Learned estimates of DFT results for materials that may not exist (not simulated directly)

When the Zn₃₅AgTe₃₆Pt(011) surface (space group Immm, no. 71) is calculated with ML-r2SCAN+rVV10, the work function is 5.1 eV.
When the (001) surface of BaRh2O4 (space group Pmmn) (from the bulk band edges) is calculated with ML-DFT-r2SCAN, the ionization potential is 3.3 eV.
We ran ML-r2SCAN on a learned potential's paths on C migration by the interstitial mechanism in PrNiC2 (space group Amm2) (path: the easiest) and found that its migration barrier is 0.9 eV.
When trigonal CdAs₂O₆(10-10) on a trigonal Pr₂O₃(0001) substrate is calculated with ML-r2SCAN+rVV10 (remark: this method failed a lab check), the work of separation is 1.3 J/m².
We ran ML-HSE06 + SOC on a Si₁₋ₓGeₓ (x = 0.71875)/Si₁₋ₓGeₓ (x = 0.53125) heterostructure on Si₀.₅Ge₀.₅(110) (remark: this method failed a lab check) and found that its hole barrier from the first layer into the second is 0.2 eV.
We ran ML-r2SCAN with HSE06's shift on a-Y₂₀La₂₀O₆₀ (remark: a learned potential made the glass; this method failed a lab check) and found that its predicted Tauc gap is 5.1 eV.
When ZnRhAl (space group I4mm) is calculated with ML-DFT-r2SCAN, the plasma frequency is 4.5 eV.
When GeB15SbSe18 (space group P212121) is calculated with ML-r2SCANh, the electronic permittivity is 6.8.
When the Fe₃Ta₃C(110) surface (space group Fd-3m, no. 227) is calculated with an ML model of the study of adsorption in HSE06+D4 (starting from r2SCAN+rVV10's structures), the adsorption energy of O by HSE06+D4 is -2.8 eV.
We ran ML-r2SCAN+rVV10 on Cu(001) bonded to B-terminated NbB₂(0001) (aluminium diboride structure) (remark: this method failed a lab check) and found that its work of separation is 3.6 J/m².
We ran ML-DFT-r2SCAN on AlGaN₂(0001) covered by NiAs₂ and found that its interface energy is 1.7 J/m².
When a V_Ar center in Ar (space group Fm-3m, no. 225) is calculated with ML-r2SCAN with HSE06 band edges (remark: further charges may be stable), the transition level above valence band (0/-1) is 6.9 eV.